Values estimated by a neural network:

ML-r2SCAN+U gives the (201) surface of KUSi2O7 (P4/mbm) (from the bulk band edges) a valence band maximum below the vacuum level of 5.76 eV.

ML-r2SCAN+rVV10 gives amorphous Hf0.72Ta0.16La0.12O2.02 (remark: a learned potential made the glass) a gravimetric density of 8.85 g cm⁻³.

ML-r2SCAN+rVV10 predicts that orthorhombic BrF2In (#20) has an estimated E_gap of 2.29 eV.

ML-r²SCAN predicts that monoclinic CaGa5Mg8Pd6W (#8) has a Drude plasma energy ħΩ_p of 3.48 eV.

ML-r2SCAN+rVV10 with HSE06 band edges predicts that the hexagonal AlN(11-20)/rhombohedral Ba3V2O8(01-12) heterojunction has an E_v(AlN) - E_v(Ba3V2O8) of 1.62 eV.

ML-HSE06 predicts that Ni_Ga in cubic As7Ga8Sb (#216) (remark: further charges may be stable) has an acceptor ionization energy (0/−) of 0.07 eV.

ML-HSE06 gives BaBeS3 (Cc) an estimated E_gap of 3.04 eV.

ML-HSE06 + SOC gives Al0.6875Ga0.3125P0.625Sb0.375/GaAs on MgS0.8125Te0.1875(001) (remark: this method failed a lab check) an E_c(GaAs) - E_c(Al0.6875Ga0.3125P0.625Sb0.375) of -0.26 eV.

ML-r2SCAN+rVV10 predicts that trigonal Mo2Se5 (#144) has an E_f of -0.58 eV per atom.

ML-r²SCAN gives orthorhombic Dy2O5Zr (#62) (remark: without LO-TO splitting) a top zone-centre optical mode of 715 cm^-1.

ML-r²SCAN gives ZnH6C3N3Cl3 (P21/c) a shear modulus of elasticity of 6.6 GPa.

ML-HSE06 predicts that trigonal AlIrO6W (#163) has an estimated E_gap of 2.02 eV.

ML-HSE06 predicts that the monoclinic As2O5S(20-1) surface (#12) (from the bulk band edges) has a valence band maximum below the vacuum level of 7.45 eV.

ML-r²SCAN gives monoclinic AcCsSe3Sn (#11) (remark: without LO-TO splitting) a top zone-centre optical mode of 185 cm^-1.

ML-r²SCAN predicts that MgAg2Ga (P42/m) has an E_f of -0.09 eV per atom.

ML-r²SCAN gives the (001) surface of CuMg2O3 (C2/m) (from the bulk band edges) a valence band maximum below the vacuum level of 4.04 eV.

ML-r²SCAN predicts that the (100) surface of Ba2In7Si (P-4m2) has an E_vac − E_F of 3.60 eV.

ML-r2SCAN+rVV10 gives monoclinic Br2Cl2F10H12O (#4) an estimated E_gap of 3.65 eV.

ML-r²SCAN predicts that orthorhombic Os3RuSr6Zn18 (#39) has a Drude plasma energy ħΩ_p of 2.24 eV.

ML-r²SCAN gives amorphous Cu0.61Zr0.39 (remark: a learned potential made the glass) a gravimetric density of 7.68 g cm⁻³.

ML-r2SCAN+rVV10 with HSE06 band edges predicts that cubic LaBi(100) on cubic Mg3P2(110) (remark: this method failed a lab check) has a φ_Bn of 0.56 eV.

ML-r²SCAN predicts that a neutral C vacancy in Hf3CAs (Cmcm) (C-rich) has an energy of formation of 2.96 eV.

ML-HSE06 + SOC predicts that the junction between In0.5625Al0.3125Ga0.125P and Al0.875Ga0.125As0.8125P0.1875, pseudomorphic on InP(001) (remark: this method failed a lab check) has an E_v(In0.5625Al0.3125Ga0.125P) - E_v(Al0.875Ga0.125As0.8125P0.1875) of -0.13 eV.

ML-r2SCAN+rVV10 with HSE06 band edges predicts that Al on Be's site in Cd2BeTe3 (Cc) (in the growth that favours it most) (remark: further charges may be stable) has a formation energy ΔE_f with the Fermi level at the center of the bandgap of 0.18 eV.